Calculated results with some random noise added

Formula, Symmetry, Case, Method, Remark, Result
θ-Al2O3, -, interstitial Pd atoms [0], approximate r2SCAN, -, activation energy for migration (along [0 1 0]) 0.38 eV
3C-SiC, -, B on Si's site next to B on Si's site, approximate HSE06, -, binding energy for E_F pinned at the valence band's top 1.18 eV
wurtzite ZnO, -, Al on Zn's site next to a vacancy of Zn, approximate HSE06, -, location of ε(0/-1) above the valence band edge 0.83 eV
wurtzite AlN, -, oxygen at a nitrogen site next to the aluminum vacancy, approximate HSE06, v_Al can rearrange into a lower defect, fixed-charge binding energy for O_N(+1) + v_Al(-1) → O_N–v_Al(0) 2.24 eV
hexagonal GaN, -, In_Ga-Sc_Ga complex, approximate HSE06, -, "binding energy, neutral complex from neutral partners -0.09 eV"
monoclinic ZrO2, -, one Si atom in place of a host Zr atom adjacent to substitutional Sc on the Zr site, approximate HSE06, -, association energy for Sc_Zr(-1) + Si_Zr(+1) → Sc_Zr–Si_Zr(0) 0.12 eV
"Hf0.5Zr0.5O2 in hafnia's polar orthorhombic form, with Hf and Zr in alternate (001) planes", -, Ti occupying one Hf site and substitutional Mg on the Hf site side by side, approximate HSE06, -, -2/-3 charge-state transition energy above the VBM 3.73 eV
diamond, -, Si in place of one C atom beside a B_C substitution, approximate HSE06, -, transition level above valence band (+1/0) 0.44 eV
ZrSiO4, I41/amd, "Zn_i, q = +2, zircon-type", approximate r2SCAN, -, migration barrier (along [0 0 1]) 0.51 eV
bixbyite In2O3, -, silicon substituting for indium beside substitutional nitrogen on the oxygen sublattice, approximate HSE06, -, E(+4/+3) − E_VBM 1.89 eV
zinc-blende GaAs, F-43m, S_As-V_As complex, approximate HSE06, the host may rearrange around S_As–v_As(0); S_As–v_As can rearrange into a lower defect; v_As can rearrange into a lower defect, "complex binding energy, S_As(+1) + v_As(-1) → S_As–v_As(0) 0.28 eV"
LaAlO3, R-3c, "Fe migration by the interstitial mechanism, rhombohedral, charge 0", approximate r2SCAN, "At the highest saddle the closed shell isn't the lowest electronic state; If the spin changes on the way, to 2 unpaired electrons, the barrier in r2SCAN could be as low as 1.96 eV; If the spin changes on the way, to 2 unpaired electrons, the barrier in HSE06 could be as low as 1.80 eV", migration energy (in all three dimensions) 2.97 eV
α-quartz SiO2, -, C on O's site next to Zr on Si's site, approximate HSE06, C_O–Zr_Si(-1) has rearranged away from the named sites; C_O–Zr_Si(-2) has rearranged away from the named sites, -1/-2 charge-state transition energy above the VBM 5.53 eV
alpha-quartz GeO2, -, N in place of one O atom, approximate HSE06, the host may rearrange around N_O(+2), transition level above valence band (+2/+1) 1.68 eV
β-Ga2O3, -, Zn on the Ga sublattice directly beside one Li atom in an interstitial position, approximate HSE06, -, Fermi-level-dependent binding energy at the conduction band's bottom 0.9 eV
bulk 2H-MoS2, -, nearest-neighbor pair of substitutional rhenium on the molybdenum sublattice and chlorine in place of one sulfur atom, approximate HSE06, -, +2/+1 ionization level above the VBM -0.15 eV
"hafnon, HfSiO4", -, first-neighbour pair formed by one La atom in place of a host Hf atom and the V_O defect, approximate HSE06, -, binding energy with pair and constituents neutral 3.13 eV
ferroelectric orthorhombic HfO2, -, N on the O site next to a Si atom occupying a Hf site, approximate HSE06, N_O–Si_Hf(+4) has rearranged away from the named sites, location of ε(+4/+3) above the valence band edge 1.01 eV
alpha-SnO, P4/nmm, F occupying one O site adjacent to one Ga atom in place of a host Sn atom, approximate HSE06, -, thermodynamic charge transition level (+2/0) from the valence band 0.33 eV
ZnS, F-43m, "As interstitial carrying total charge +1, zinc-blende", approximate r2SCAN, -, hopping barrier for long-range diffusion (in all three dimensions) 0.68 eV
zinc-blende GaP, F-43m, complex of a single Si atom replacing Ga and an interstitial H atom at nearest-neighbour separation, approximate HSE06, -, binding energy (positive if they attract) (Si_Ga(+1) + H_i(+1) → Si_Ga–H_i(+2)) -0.24 eV
germanium, -, nearest-neighbor pair of Sn on the Ge site and a S atom occupying a Ge site, approximate HSE06, -, pair binding energy for a Fermi level at the valence band's top 0.53 eV
AlAs, F-43m, "Sn_i^+2, zinc-blende", approximate r2SCAN, -, migration barrier (in all three dimensions) 1.09 eV
hexagonal La2O3, -, Y on La's site next to Y on La's site, approximate HSE06, -, thermodynamic charge transition level (0/-1) from the valence band 5.16 eV